{"formula": "CaCd3Hg2F14", "sg": "I4/mcm", "xc": "ML-r²SCAN+rVV10", "formation energy per atom [eV/atom]": -2.24}
{"formula": "a-As0.29Se0.38S0.33", "xc": "ML-r²SCAN with HSE06's shift", "remark": "a learned potential made the glass; this method failed a lab check", "estimated E_Tauc [eV]": 1.75}